Rough figures, taken from calculations and perturbed at random

compound & space group & system & method & remark & result \\
\hline
theta-alumina & - & complex formed by a substitutional Ga impurity at the Al site and an O vacancy & approximate HSE06 hybrid DFT & Ga_Al–v_O(+2) has rearranged away from the named sites & binding energy (positive if they attract) (Ga_Al(0) + v_O(+2) → Ga_Al–v_O(+2)) 0.34 eV \\
cubic carbon & Fd-3m & migration of the vanadium interstitial, diamond-cubic, net charge 0, unpaired electrons: 1 & approximate r2SCAN meta-GGA & - & migration barrier (in all three dimensions) 2.01 eV \\
β-gallium oxide & - & complex formed by a substitutional Be impurity at the Ga site and a substitutional Hf impurity at the Ga site & approximate HSE06 hybrid DFT & - & binding energy (positive if they attract) (Be_Ga(0) + Hf_Ga(+1) → Be_Ga–Hf_Ga(+1)) 0.68 eV \\
HfSiO4 & I41/amd & N on O's site next to Ti on Hf's site & approximate HSE06 hybrid DFT & - & binding energy (positive if they attract) (between neutral defects) 0.3 eV \\